Estimated by a model fitted to DFT

ML-predicted HSE06 predicts that I on O's site next to a vacancy of In in crystalline InGaZnO4, with Ga and Zn ordered in rows has a pair binding energy for a Fermi level at mid-gap of 3.52 eV.
ML-estimated HSE06 predicts that a Ca_W substitution paired with a K atom occupying a W site in bulk 2H-WS2 has a pair binding energy at total charge -2 of 1.43 eV.
ML-estimated HSE06 gives Zn occupying one Zr site with P on the O sublattice as its nearest neighbour in HfZrO4 (Pc) (an ordered alloy) a binding energy (positive if they attract) (P_O(+3) + Zn_Zr(-2) → P_O–Zn_Zr(+1)) of 2.85 eV.
ML-estimated HSE06 gives one Sr atom in place of a host B atom directly beside substitutional Si on the B site in bulk hexagonal BN a complex binding energy for total charge +1 of 0.96 eV.
ML-predicted HSE06 predicts that C on N's site next to interstitial N in wurtzite GaN has a neutral-state association energy of 2.59 eV.
ML-HSE06 predicts that substitutional In on the Hf site directly beside Lu occupying one Hf site in HfO2 (Pca21) has a binding energy with the Fermi level at the conduction band's bottom of -0.15 eV.
ML-predicted HSE06 gives a Be_Ge substitution next to a Ni_i interstitial in zinc-blende SiGe (F-43m) (an ordered alloy) a binding energy (positive if they attract) (Be_Ge(-2) + Ni_i(+1) → Be_Ge–Ni_i(-1)) of 1.01 eV.
surrogate HSE06 gives K at an interstitial site adjacent to a single Se atom replacing O in β-Ga2O3 (C2/m) a neutral binding energy of 0.06 eV.